Surrogate-model predictions

When interstitially diffusing Fe in the +1 charge state in AlN [P63mc] (wurtzite) is calculated with ML-HSE06, the migration energy is 1.24 eV. We ran ML-estimated HSE06 on diffusing Zr interstitials in charge state +4 in SiO2 [P3221] (α-quartz) and found that its long-range migration barrier is 1.1 eV. When the Al_Si-Nb_Si complex in β-Si3N4 is calculated with ML-HSE06 (remark: shallow levels aren't counted), the transition level above valence band (-1/-2) is 4.74 eV. When nickel substituting for indium beside aluminum in place of one indium atom in cubic In2O3 is calculated with estimated HSE06, the binding energy (Fermi level at mid-gap) is 0.03 eV. We ran ML-r2SCAN on Al-site Ag with an adjacent Al vacancy with charge -4 in Al2O3 (θ-phase) and found that its hopping barrier for long-range diffusion is 2.33 eV. When the nearest-neighbour configuration of interstitial Co and a single Bi atom replacing Si in diamond cubic Si [Fd-3m] is calculated with ML-predicted HSE06 (remark: shallow levels aren't counted), the location of ε(+1/0) above the valence band edge is 0.83 eV. We ran surrogate r2SCAN on Ti_i carrying total charge +3 in Y2O3 (bixbyite) and found that its hopping barrier for long-range diffusion is 1.96 eV. We ran estimated HSE06 on substitutional Cu on the Si sublattice next to an extra, interstitial O atom in 4H-SiC (remark: shallow levels aren't counted) and found that its ε(-1/-2) above the valence band maximum is 2.05 eV. When mobile interstitial H in the -1 charge state in InGaAs2 (ordered zinc-blende) is calculated with ML-predicted r2SCAN, the kinetic barrier to long-range diffusion is 0.73 eV. We ran ML-predicted HSE06 on germanium at a gallium site paired with a chromium interstitial in β-Ga2O3 and found that its charge-neutral pair binding energy is 0.11 eV. When the B_Ga-B_Ga pair in wurtzite GaN is calculated with surrogate HSE06, the binding energy (positive if they attract) (B_Ga(0) + B_Ga(+1) → B_Ga–B_Ga(+1)) is 0.51 eV. When Au_i [-1] in zinc-blende BAs is calculated with surrogate r2SCAN, the diffusion barrier is 1.22 eV. We ran surrogate HSE06 on a hafnium atom occupying a lanthanum site next to manganese in place of one lanthanum atom in A-type La2O3 (remark: shallow levels aren't counted) and found that its transition level above valence band (+2/+1) is 1.52 eV. When Se(O) diffusing via V(O) carrying total charge +2 in ZrO2 [P42/nmc] (tetragonal) is calculated with surrogate HSE06, the energy barrier for diffusion (excluding formation) is 2.58 eV. We ran surrogate HSE06 on the B_Hf-Na_Hf complex in monoclinic HfO2 [P21/c] (remark: shallow levels aren't counted) and found that its ε(0/-1) − E_V is 0.96 eV. When vacancy-assisted Zn on N sites (with V_N) in TiN (rock-salt) is calculated with ML-estimated r2SCAN, the long-range migration barrier is 3.38 eV. When the Zr_Ga-F_i pair in zinc-blende GaAs [F-43m] is calculated with ML-predicted HSE06, the neutral-state association energy is 1.92 eV. We ran surrogate r2SCAN on Au_int in the +1 charge state in cubic BN and found that its rate-limiting migration barrier is 1.23 eV. When a nearest-neighbor pair of a Li atom at an interstitial site and interstitial C in α-SnO is calculated with surrogate HSE06, the neutral binding energy is 0.53 eV. We ran ML-HSE06 on substitutional Au on the Si site immediately neighbouring the O interstitial in zinc-blende SiGe (an ordered alloy) and found that its binding energy (positive if they attract) (Au_Si(-1) + O_i(0) → Au_Si–O_i(-1)) is 0.37 eV. We ran ML-estimated HSE06 on the Be_Zr-C_Hf complex in HfZrO4 [Pc] (an ordered alloy) (remark: shallow levels aren't counted) and found that its depth of the +1/0 level below the CBM is 4.48 eV. When the nearest-neighbour pair of one Sb atom in place of a host La atom and Ti occupying one Al site in rhombohedral LaAlO3 is calculated with estimated HSE06, the E_B (neutral) is 0.26 eV. When Sn on Zn's site next to Ti on Zn's site in zinc-blende ZnS [F-43m] is calculated with ML-estimated HSE06, the neutral complex dissociation energy is 0.38 eV. We ran ML-predicted HSE06 on Fe on Mo's site next to interstitial K in bulk 2H-MoS2 and found that its stabilization energy of the pair in Fe_Mo(0) + K_i(+1) → Fe_Mo–K_i(+1) is 0.03 eV.